Estimates, from a fitted model

For each compound: ML-estimated coefficient of linear thermal expansion [10⁻⁶/K]; ML-estimated thermal conductivity [W/(m K)]; ML-estimated formation enthalpy [eV/atom]; ML-estimated incompressibility [gigapascals]
NaCrIr2O6: 8.3 6.5 -1.4 194
zinc indate (ZnIn2O4): 7.5 12.4 -1.9 168
YSeC5O7: 11.3 3.33 -1.4 26.5
Nb0.9Ta0.1B1.99: 7.3 80 -0.74 300
Cs2Br: 48.2 0.70 -1.3 6.9
Cs2.9K0.1LaI6: 33.9 0.433 -1.8 10.0
thulium sesquitelluride (Tm2Te3) (Ia-3, cubic): 11.9 1.79 -1.5 42.9
Sn0.96Ge0.04Te: 18.9 2.33 -0.30 37.8
Co0.9Rh0.1: 12.1 97 -0.02 190
Hf1.88Rh0.12CSe: 8.5 19.1 -1.3 173
nickel(II) metaphosphate (NiP2O6): 10.6 5.8 -2.2 81
Mg0.94Zn0.06Ag0.95Sb: 20.8 3.41 -0.27 54
BaCu2P2O8: 10.3 2.53 -2.3 55
Mn2S3O8: 13.6 2.40 -1.6 40.6
Ga0.29Sc0.71N: 9.0 7.1 -1.6 189
Sn0.28Ce0.72O2: 9.9 6.6 -3.3 188
NaYBr4O12: 33.6 1.24 -0.66 29.9
Ba4AgTa3O12: 9.7 1.52 -3.1 129
NaH3MoO5: 24.4 1.87 -1.6 27.4
HoHO2: 10.9 3.54 -2.9 113
Nb5P3: 8.4 12.0 -0.9 209
Ni0.19Co0.81Cr2O4: 7.7 7.2 -2.1 202
Co0.61Mn0.39: 12.0 35.2 -0.12 145
Pr2Eu: 19.0 6.2 -0.06 18.2